Estimates, from a fitted model

Columns: ML-estimated Debye temperature [K]; ML-estimated bulk modulus [GPa]; ML-estimated highest phonon frequency [cm⁻¹]
NaAlC2N4: 470, 56, 2200
Zr3Ni (Pnma): 270, 104, 220
Ti3Al0.85Ga0.15: 480, 109, 330
La2Ga9Ru5: 330, 132, 280
MgP2: 410, 51, 480
HoLiSO5 (P21/c): 430, 84, 1200
CeRhIn2: 200, 85, 190
YFe7Au3: 290, 134, 290
K2Pt3S4: 140, 26.0, 380
Hg4CdGaAlTe8: 150, 35.5, 310
Mn0.6Ta0.4: 360, 183, 330
Ca2V3(AsO)2: 350, 94, 480
Mn2Al9Ba: 420, 73, 390
Sb3Ge (Fm-3m): 210, 47.8, 170
YNi4Si4: 500, 156, 450
K4MgP2 (R-3m): 230, 18.4, 410
WGa2: 330, 160, 270
LaRhSe5: 230, 58, 250
SrRu2: 220, 121, 260
Cr0.3F0.7In2: 180, 54, 260
LaOs4S12: 310, 90, 460
Er3CuSnS7: 270, 70, 390
MnAlGe2: 390, 97, 350
AlSiNi2: 430, 175, 350